Machine-learning estimates, not calculations

Task: estimate the ML-estimated HSE06 result for the Be_i–Li_Hf complex in monoclinic HfO2 in P21/c.
Answer: complex binding energy (energy released on pairing) for (Li_Hf-Be_i)′ formed from Li_Hf′′′ + Be_i^{••} 2.96 eV

Task: estimate the ML-predicted HSE06 result for N on O's site next to interstitial Ni in β-Ga2O3 in C2/m.
Answer: complex binding energy (energy released on pairing) for neutral defects 1.68 eV

Task: estimate the ML-predicted HSE06 result for N on C's site next to interstitial Fe in 4H-SiC in P63mc.
Answer: complex binding energy (energy released on pairing) for neutral defects 0.32 eV

Task: estimate the estimated HSE06 result for the Y_Al–Li_Al complex in alpha-Al2O3.
Answer: complex binding energy (energy released on pairing) for (Li_Al-Y_Al)^{×} formed from Li_Al^{×} + Y_Al^{×} 0.74 eV